We used a machine-learned model to estimate what the named method would give for every value below; these are not calculations or measurements. Some random noise has been added.

The ML-estimated r²SCAN+rVV10 value of the relaxed work of separation (cost per unit area of detaching the film, with the impurity on the more favourable face) for a layer of Na(110) on a substrate of Si-ended CoSi(111) with Cl at 8.3 atoms per nm² sandwiched between them (remark: this method has passed no lab check, and failed one on pairs that react) is about 1.64 J m⁻².
According to ML-estimated r²SCAN+rVV10, the relaxed separation work (lower of the values for leaving the impurity on the film or on the substrate) for Ca(001) bonded to WC-ended W2C(110) with a sheet density of 1.3e15 Al atoms per cm² in between (remark: this method has passed no lab check, and failed one on pairs that react) equals 2.03 J m⁻².
When B on Ge's site next to interstitial W in diamond-cubic Ge (Fd-3m) is treated with ML-estimated HSE06 hybrid DFT, the binding energy for neutral pair from neutral constituents (> 0 is attractive) is 1.5 eV.
Using ML-estimated HSE06 hybrid DFT, we find that the association energy for neutral pair from neutral constituents (positive = bound) for Ni on Ti's site next to interstitial Li in rutile TiO2 (P42/mnm) is about 2.93 eV.
In the ML-estimated HSE06 hybrid DFT description of the N-H pair (N(Ge)–H(i)) in Ge (germanium), the binding energy (isolated defects minus complex) for neutral pair from neutral constituents is 2.08 eV.
ML-estimated r²SCAN+rVV10 puts the relaxed work of adhesion for an overlayer of Cu(111) on BaO-ended BaZrO3(001) with B impurities at 4.7e14 cm⁻² at the buried interface (remark: this method failed a lab check: a work of adhesion's change between two substrates) at about 1.62 J m⁻².
For an interstitial Sc atom where Nb3Ir meets Si(111) (remark: an idealized interface), we find the ML-estimated r2SCAN meta-GGA interface segregation energy (referenced to the dopant inside the semiconductor, negative if the best interface site attracts it) to be -3.23 eV.
System: N on O's site next to interstitial Fe in α-Al2O3 (R-3c); functional: ML-estimated HSE06 hybrid DFT; association energy (neutral defects, energy cost of separating the pair): 5.8 eV.
Next is N at an interstitial site located at the Si(001)/TaC boundary (remark: an idealized interface), where ML-estimated r2SCAN meta-GGA puts the dopant segregation energy (positive if the dopant prefers the semiconductor interior to every interface site) at -1.79 eV.
For the separation energy per unit area (after relaxation, impurity kept on the side that minimizes the energy) for an interface holding 1.2e15 atoms/cm² of C between Al3Sc(111) and C49-type TiSi2(001) (remark: not checked against measurements), the ML-estimated r2SCAN meta-GGA value is about 1.9 J m⁻².
Based on ML-estimated HSE06 hybrid DFT, the binding energy (positive if they attract) (between neutral defects) for a bismuth–chlorine defect pair (Bi_W–Cl_i) in 2H-WSe2 (P6_3/mmc, No. 194) is estimated at 0.4 eV.
ML-estimated HSE06 hybrid DFT puts the binding energy of the added interstitial for Ta at an interstitial site attached to a complex of one vacancy and two Sn on adjoining lattice sites in germanium (remark: all defects neutral) at 2.5 eV.
This section concerns Na(110) deposited over 1.1e15 atoms/cm² of C on Si-ended CoSi(111) (remark: not checked against measurements), whose work of separation (relaxed, with the impurity staying on whichever surface gives the lower energy) in ML-estimated r2SCAN meta-GGA is 0.9 J m⁻².
For the binding energy (isolated defects minus complex) for neutral pair from neutral constituents of the W–B complex (W_i–B_Ge) in Ge (germanium), ML-estimated HSE06 hybrid DFT yields 1.57 eV.
Q: What is the ML-estimated HSE06 hybrid DFT association energy (neutral pair from neutral constituents, isolated defects minus complex) for the Ti$_{\mathrm{i}}$-O$_{\mathrm{Ge}}$ complex in diamond-cubic Ge? A: 3.04 eV.
This section concerns the complex formed by Fe at an interstitial site and Pd on a lattice site in silicon-I, whose binding energy (positive if they attract) (between neutral defects) in ML-estimated HSE06 hybrid DFT is 2.1 eV.
Note that the ML-estimated HSE06 hybrid DFT binding energy (positive if they attract) (between neutral defects) for a complex of an O monovacancy and a substitutional Bi impurity at the Zr site (VO–BiZr) in ordered Hf$_{0.5}$Zr$_{0.5}$O$_{2}$ (Pc, No. 7, ordered mixed crystal) is 1.4 eV.
